Machine-learning estimates, not calculations

[ML-r²SCAN+rVV10] TiB(210) on top of IrSi(101): W_sep = 3.68 J/m²
[ML-r²SCAN+rVV10] BaNb4O6(001) on top of CaO2(001) (remark: this method failed a lab check: work of separation): W_sep = 1.6 J/m²
[ML-r²SCAN+rVV10] Ba(110) on VSi-ended V3Si(001) (A15 structure) (remark: this method has passed no lab check, and failed one on pairs that react): W_sep = 2.02 J/m²
[ML-r²SCAN+rVV10] Sb2Te(0001) on top of SrTl(111): W_sep = 0.97 J/m²
[ML-r²SCAN+rVV10] Co(0001) deposited on W5Si3(101) (remark: this method has passed no lab check, and failed one on pairs that react): W_sep = 4.29 J/m²
[ML-r²SCAN+rVV10] A15 W(100) on top of LaPb3(100): W_sep = 3.09 J/m²
[ML-r²SCAN+rVV10] NbB(111) on top of YZn(100): W_sep = 3.32 J/m²
[ML-r²SCAN+rVV10] P42/nmc ZrO2(001) on P-1 Mg2V2O7(010): W_sep = 1.59 J/m²
[ML-r²SCAN+rVV10] Pnnm FeP2(101) on Cmcm AgCuS(110): W_sep = 1.32 J/m²
[ML-r²SCAN+rVV10] Pnma Ba3GeO(010) on I41/a CaZnF4(001): W_sep = 1.03 J/m²
[ML-r²SCAN+rVV10] VIr3(111) on top of BaSi2O5(100) (remark: this method failed a lab check: work of separation): W_sep = 0.41 J/m²
[ML-r²SCAN+rVV10] K2Pt(110) on top of Mg2Ge(110): W_sep = 1.03 J/m²
[ML-r²SCAN+rVV10] NiSi2(110) on top of YSi(010): W_sep = 2.13 J/m²
[ML-r²SCAN+rVV10] CaWO4(001) on top of MgSe(100): W_sep = 1.09 J/m²
[ML-r²SCAN+rVV10] Ti8C5(01-15) on top of BaZnF4(010) (remark: this method failed a lab check: work of separation): W_sep = 0.94 J/m²
[ML-r²SCAN+rVV10] Au(110) on top of V3Sb(100): W_sep = 3.26 J/m²